{"formula": "soddyite (U2SiO8·2H2O)", "case": "U-site vacancy, optimal growth conditions for forming the defect", "xc": "ML-r2SCAN with HSE06 band edges", "remark": "further charges may be stable", "midgap formation energy [eV]": 6.98}
{"formula": "zinc molybdate (ZnMoO4)", "sg": "I4_1/a, No. 88", "case": "Si interstitial defect, optimal growth conditions for forming the defect", "xc": "ML-r2SCAN with HSE06 band edges", "remark": "further charges may be stable", "midgap formation energy [eV]": 0.30}
{"formula": "SrAl2O4", "sg": "R-3m", "case": "interstitial H", "xc": "an ML model of the study of a defect (r2SCAN, against HSE06's band edges)", "remark": "further charges may be stable", "ΔEf of the defect at midgap under optimal growth conditions for its formation [eV]": 0.74}
{"formula": "Cu2CdSiTe2Se2", "sg": "Fmm2", "case": "Sm on Cd's site, in the growth that favours it most", "xc": "ML-r2SCAN+rVV10 with HSE06 band edges", "remark": "further charges may be stable", "midgap formation energy [eV]": 1.64}
{"formula": "AcAl7O12", "sg": "I41md", "case": "interstitial C", "xc": "an ML model of the study of a defect (r2SCAN, against HSE06's band edges)", "remark": "further charges may be stable", "ΔEf of the defect at midgap under optimal growth conditions for its formation [eV]": 5.42}
{"formula": "Ge2 Mg1 Se5", "sg": "Pmm2, No. 25", "case": "Mg-site vacancy, optimal growth conditions for forming the defect", "xc": "ML-r2SCAN+rVV10 with HSE06 band edges", "remark": "further charges may be stable", "midgap formation energy [eV]": 1.03}
{"formula": "La1 P6 Si2", "sg": "Cmc2_1, No. 36", "case": "N replacing P, optimal growth conditions for forming the defect", "xc": "ML-r2SCAN with HSE06 band edges", "remark": "further charges may be stable", "midgap formation energy [eV]": 1.58}
{"formula": "Bi6ZnO7(ClO4)2", "sg": "C2", "case": "interstitial Au, in the growth that favours it most", "xc": "ML-r2SCAN with HSE06 band edges", "remark": "further charges may be stable", "midgap formation energy [eV]": 1.48}
{"formula": "Hf2 Mg3 N6 Zr1", "sg": "C2/m, No. 12", "case": "Zr-site vacancy, optimal growth conditions for forming the defect", "xc": "ML-r2SCAN with HSE06 band edges", "remark": "further charges may be stable", "midgap formation energy [eV]": 6.38}
{"formula": "As1 Cd1 In1 S1", "sg": "R3m, No. 160", "case": "Au replacing Cd, optimal growth conditions for forming the defect", "xc": "ML-r2SCAN+rVV10 with HSE06 band edges", "remark": "further charges may be stable", "midgap formation energy [eV]": 1.17}
{"formula": "Ca3Al2Si3O12", "sg": "Ia-3d", "case": "interstitial H, in the growth that favours it most", "xc": "ML-r2SCAN with HSE06 band edges", "remark": "further charges may be stable", "midgap formation energy [eV]": 1.67}
{"formula": "PrGaO3", "sg": "Pnma", "case": "interstitial Pr, in the growth that favours it most", "xc": "ML-r2SCAN+rVV10 with HSE06 band edges", "remark": "further charges may be stable", "midgap formation energy [eV]": 7.63}
{"formula": "Hg3 S4 Zn1", "sg": "P-43m, No. 215", "case": "Zr replacing Zn, optimal growth conditions for forming the defect", "xc": "ML-r2SCAN+rVV10 with HSE06 band edges", "remark": "further charges may be stable", "midgap formation energy [eV]": 0.19}
{"formula": "La4Al2O9", "sg": "P21/c", "case": "interstitial Na, in the growth that favours it most", "xc": "ML-r2SCAN with HSE06 band edges", "remark": "further charges may be stable", "midgap formation energy [eV]": -0.51}
{"formula": "scandium carbonate (Sc2(CO3)3)", "sg": "R32, No. 155", "case": "Sc-site vacancy, optimal growth conditions for forming the defect", "xc": "ML-r2SCAN with HSE06 band edges", "remark": "further charges may be stable", "midgap formation energy [eV]": 1.95}
{"formula": "C6 La2 Sr1", "sg": "P2_1, No. 4", "case": "P replacing C, optimal growth conditions for forming the defect", "xc": "ML-r2SCAN with HSE06 band edges", "remark": "further charges may be stable", "midgap formation energy [eV]": 0.90}
{"formula": "As2 Ba1", "sg": "Pc, No. 7", "case": "Cd replacing As, optimal growth conditions for forming the defect", "xc": "ML-r2SCAN+rVV10 with HSE06 band edges", "remark": "further charges may be stable", "midgap formation energy [eV]": 1.22}
{"formula": "Mg1 O3 Pb2", "sg": "Pnma, No. 62", "case": "Mg-site vacancy, optimal growth conditions for forming the defect", "xc": "ML-r2SCAN with HSE06 band edges", "remark": "further charges may be stable", "midgap formation energy [eV]": 1.66}
{"formula": "Bi2 Ge1 O5", "sg": "Cmc2_1, No. 36", "case": "H interstitial defect, optimal growth conditions for forming the defect", "xc": "ML-r2SCAN with HSE06 band edges", "remark": "further charges may be stable", "midgap formation energy [eV]": 0.35}
{"formula": "Sc2Si2O7", "sg": "Fd-3m", "case": "interstitial H", "xc": "an ML model of the study of a defect (r2SCAN, against HSE06's band edges)", "remark": "further charges may be stable", "ΔEf of the defect at midgap under optimal growth conditions for its formation [eV]": 1.81}
{"formula": "ZnTe", "sg": "F-43m", "case": "Zn vacancy, in the growth that favours it most", "xc": "ML-r2SCAN with HSE06 band edges", "remark": "further charges may be stable", "midgap formation energy [eV]": 0.20}
{"formula": "Hf2 N2 S1", "sg": "Immm, No. 71", "case": "Cl replacing S, optimal growth conditions for forming the defect", "xc": "ML-r2SCAN with HSE06 band edges", "remark": "further charges may be stable", "midgap formation energy [eV]": 0.07}
{"formula": "Ba2 N3 Nb1", "sg": "Cmce, No. 64", "case": "Ba-site vacancy, optimal growth conditions for forming the defect", "xc": "ML-r2SCAN with HSE06 band edges", "remark": "further charges may be stable", "midgap formation energy [eV]": 2.33}
{"formula": "As1 P5", "sg": "Cm, No. 8", "case": "Se replacing P, optimal growth conditions for forming the defect", "xc": "ML-r2SCAN+rVV10 with HSE06 band edges", "remark": "further charges may be stable", "midgap formation energy [eV]": 1.01}
{"formula": "Al2 Ge2 O7", "sg": "C2/c, No. 15", "case": "F interstitial defect", "xc": "an ML model of the study of a defect (r2SCAN, against HSE06's band edges, with one trapped carrier's self-interaction removed)", "remark": "further charges may be stable", "ΔEf of the defect at midgap under optimal growth conditions for its formation [eV]": 1.94}
{"formula": "Li2WO4", "sg": "C2/c", "case": "interstitial Fe", "xc": "an ML model of the study of a defect (r2SCAN, against HSE06's band edges)", "remark": "further charges may be stable", "ΔEf of the defect at midgap under optimal growth conditions for its formation [eV]": 0.28}
{"formula": "Fr6 Ga1 Na3 Sb4", "sg": "P6_3/mmc, No. 194", "case": "Na antisite on the Fr site, optimal growth conditions for forming the defect", "xc": "ML-r2SCAN+rVV10 with HSE06 band edges", "remark": "further charges may be stable", "midgap formation energy [eV]": 0.26}
{"formula": "Cu1 O2 Y1", "sg": "P6_3/mmc, No. 194", "case": "Y-site vacancy, optimal growth conditions for forming the defect", "xc": "ML-r2SCAN with HSE06 band edges", "remark": "further charges may be stable", "midgap formation energy [eV]": 1.69}
{"formula": "B3 Sb1", "sg": "Imma, No. 74", "case": "Ge replacing Sb, optimal growth conditions for forming the defect", "xc": "ML-r2SCAN with HSE06 band edges", "remark": "further charges may be stable", "midgap formation energy [eV]": 0.39}
{"formula": "As1 S1 Sn1", "sg": "Pnma, No. 62", "case": "Sn-site vacancy, optimal growth conditions for forming the defect", "xc": "ML-r2SCAN with HSE06 band edges", "remark": "further charges may be stable", "midgap formation energy [eV]": 1.41}
{"formula": "S4 Si1 Zr1", "sg": "P-3m1, No. 164", "case": "Si antisite on the Zr site, optimal growth conditions for forming the defect", "xc": "ML-r2SCAN+rVV10 with HSE06 band edges", "remark": "further charges may be stable", "midgap formation energy [eV]": 0.71}
{"formula": "As1 Sb3 Te6", "sg": "P2_1/m, No. 11", "case": "Pr replacing Sb, optimal growth conditions for forming the defect", "xc": "ML-r2SCAN with HSE06 band edges", "remark": "further charges may be stable", "midgap formation energy [eV]": 0.38}